Surrogate-model predictions

ZrNi3(10-10)/Ge2ON2(100) interface | ML-r²SCAN+rVV10 (remark: this method failed a lab check: work of separation) | ideal work of separation: 3.2 J m-2
Im-3m Fe(100) on I4/mmm Ba3In2O6(001) | ML-r²SCAN+rVV10 (remark: this method failed a lab check: work of separation) | ideal work of separation: 0.8 J m-2
Pnnm CrB4(100) on C2/m Sr2Ru3O10(10-1) | ML-r²SCAN+rVV10 | ideal work of separation: 4.8 J m-2
Os(10-11)/CuCl(110) interface | ML-r²SCAN+rVV10 (remark: this method failed a lab check: work of separation) | ideal work of separation: 2.2 J m-2